Machine-learning estimates, not calculations

- trigonal Se (10-10)/NaCl-type LiI (100): estimated r²SCAN+rVV10 work of separation 0.23 J/m^2
- P4/mmm BaNb7O9(001) on I-4 Zr3Te(100): estimated r²SCAN+rVV10 work of separation 2.06 J/m^2
- cubic ScPt3 (100)/hexagonal Mg (0001): estimated r²SCAN+rVV10 work of separation 3.84 J/m^2
- Fm-3m LiCl(100) on I4/mmm Sr3Ti2O7(001): estimated r²SCAN+rVV10 work of separation 0.53 J/m^2
- tetragonal K2MgH4 (001)/cubic KCl (100): estimated r²SCAN+rVV10 work of separation 0.17 J/m^2
- Pm-3m NdCd(111) on P63/mmc Tm(0001): estimated r²SCAN+rVV10 work of separation 2.21 J/m^2
- cubic TiRu (100)/orthorhombic PtGe2 (110): estimated r²SCAN+rVV10 work of separation 3.7 J/m^2
- R-3m PdCoO2(01-12) on Pnnm CrB4(001): estimated r²SCAN+rVV10 work of separation 2.87 J/m^2
- trigonal Ti2O (0001)/face-centered cubic Pt (110): estimated r²SCAN+rVV10 work of separation 6.55 J/m^2
- P63/mmc Ti(0001) on Cmcm FeAl6(111): estimated r²SCAN+rVV10 work of separation 3.79 J/m^2
- cubic V3Sn (100)/rhombohedral Ge4As2Te7 (0001): estimated r²SCAN+rVV10 (remark: this method failed a lab check: work of separation) work of separation 2.21 J/m^2
- Li (110) on a PdCoO2 (01−12) (delafossite structure) substrate: estimated r²SCAN+rVV10 (remark: this method has passed no lab check, and failed one on pairs that react) work of separation 2.59 J/m^2
- bct In (101)/cubic K2SnCl6 (111): estimated r²SCAN+rVV10 (remark: this method failed a lab check: work of separation) work of separation 0.24 J/m^2
- MgCu2-type HfMo2 (111)/fcc Cu (100): estimated r²SCAN+rVV10 work of separation 4.02 J/m^2
- Fm-3m CoSi2(110) on Fm-3m CdF2(111): estimated r²SCAN+rVV10 (remark: this method failed a lab check: work of separation) work of separation 0.92 J/m^2
- bcc Cr (100)/rhombohedral KDyS2 (10-14): estimated r²SCAN+rVV10 (remark: this method failed a lab check: work of separation) work of separation 1.53 J/m^2